formula, space group, case, method, result
Cd(0001) bonded to Al2O3(0001) (corundum structure), -, -, ML-r2SCAN+rVV10 with HSE06 band edges, n-type SBH 4.86 eV
Th3P4, I-43d, temperature: 300, ML-DFT-r2SCAN, "lattice contribution to the thermal conductivity at 300 K (directional average, single isotope per element, r2SCAN + BTE) 4.7 W/(m K)"